Surrogate-model predictions for real and hypothetical materials (not first-principles results):

compound; space group; method; bulk modulus [GPa]
monoclinic Tb2MnFe4Te2Pd; P2/m, #10; ML-DFT (r2SCAN); 85